Bi3La4S(001) (space group I4/mmm, #139) by ML-DFT-PBEsol => surface energy per unit area 0.52 J/m2
GaNdBaO4(120) (space group P212121, #19) by ML-DFT-r2SCAN => surface energy per unit area 1.11 J/m2
SrScAsO5 (space group P3121), (10-11) surface by ML-DFT-r2SCAN => surface energy per unit area 0.94 J/m2
AgHoSrS3(011) (space group Cmcm, #63) by ML-DFT-r2SCAN => surface energy per unit area 0.55 J/m2